Machine-learning estimates, not calculations

| compound | space group | system | theory | binding energy evaluated at mid-gap [eV] |
|---|---|---|---|---|
| rutile SnO2 | P42/mnm | nearest-neighbor pair of interstitial H and substitutional S on the O sublattice | surrogate HSE06 | 0.16 |